# Neural-network predictions for materials that may not exist (not first-principles results)

an ML model of a dielectric-dependent hybrid + SOC gives Sr0.5Pb0.5TiO3/PbTiO3 on KTaO3(001) (remark: this method failed a lab check) a band offset CBM(PbTiO3) − CBM(Sr0.5Pb0.5TiO3) of -0.11 eV.

ML-HSE06 + SOC predicts that the In0.5625Al0.1875Ga0.25As0.5P0.5/Al0.125Ga0.875As heterojunction, (001) orientation, at the in-plane lattice constant of In0.4375Al0.5625As (remark: this method failed a lab check) has a band offset CBM(Al0.125Ga0.875As) − CBM(In0.5625Al0.1875Ga0.25As0.5P0.5) of -0.05 eV.

ML-r2SCAN meta-GGA gives MnFe8Rh3 (Pmmm) an enthalpy of formation of -0.13 eV/atom.

ML-r2SCAN meta-GGA predicts that Y2FPt6 (P6/mmm) has a predicted VBM–CBM gap of 0.00 eV.

ML-r2SCAN meta-GGA gives amorphous Ti0.54Si0.39Sc0.07OxNy (N/(N+O) = 0.34) (remark: a learned potential made the glass) an E_form of -2.29 eV/atom.

ML-r2SCAN with HSE06 band edges gives a film of Er2Pt on Cd2SeTe(110) (remark: this method failed a lab check; 4f levels left out) an n-type Schottky barrier height of -0.38 eV.

ML-r2SCAN+U and HSE06 predicts that C8H11N5O4 (P-1) has an ε_∞ of 2.81.

an ML model of a learned potential gives amorphous Si0.52La0.48OxNy (N/(N+O) = 0.39) a density of 4.82 g cm⁻³.

ML-r2SCAN meta-GGA predicts that strontium phosphate (R-3m, no. 166) has a mean linear CTE at 300 K of 15.4 10⁻⁶/K.

ML-r2SCAN+rVV10 predicts that Sr8Cd12S5O15 (P-1, no. 2) has an electron band mass of 0.31 m0.

ML-r2SCAN+rVV10 with HSE06 band edges predicts that the ZnO(0001)A (P63mc)/GaP(110) (F-43m) heterointerface has a band offset VBM(ZnO) − VBM(GaP) of -1.36 eV.

ML-HSE06 hybrid DFT predicts that SrNd2Ga2O7 (Cmcm, no. 63) (remark: 4f levels left out) has a predicted VBM–CBM gap of 5.04 eV.

ML-r2SCAN meta-GGA gives Vac_{O}^{×} in SrCa3CdO5 (Immm, no. 71) (in the oxygen-rich limit) a ΔE_f of 5.08 eV.

ML-r2SCAN with HSE06 band edges gives O_{i} in Cs5ReS3O3 (P321, no. 150) (remark: further charges may be stable) a donor level (1+/0) above E_v of 0.59 eV.

ML-r2SCAN+rVV10 with HSE06 band edges gives the HgI2(001) (P42/nmc)/Ag2BaSnSe4(100) (I222) heterointerface a band offset VBM(HgI2) − VBM(Ag2BaSnSe4) of -1.45 eV.

ML-r2SCAN meta-GGA gives CaPtAl6 (P4/mmm) a compression modulus of 86 GPa.